Estimates for ideal, clean interfaces

fluorite CaF2(110) with a bcc K(110) overlayer was studied in surrogate r²SCAN+rVV10 (remark: this method failed a lab check: work of separation), where its interface separation energy equals 0.37 J/m2.